Properties predicted by machine learning (not simulated directly)

GeV4Se8 [I-4m2] by ML-optB86b-vdW => Fermi-level density of states 0.55 per eV per atom
copper molybdenum sulfide Cu6MoS7 [C2/m] by ML-DFT-r2SCAN => Fermi-level density of states 0.39 per eV per atom